Estimates for ideal, clean interfaces

crystal & functional & remark & work of separation [J/m²] \\
\hline
Ce(111) in contact with VSi-terminated V$_{3}$Si(001) (A15 type) & ML-r2SCAN+rVV10 & this method has passed no lab check, and failed one on pairs that react & 3.2 \\
tetragonal Na$_{2}$HgO$_{2}$(110)/orthorhombic Sc$_{2}$Te$_{3}$(001) interface & ML-r2SCAN+rVV10 & - & 0.8 \\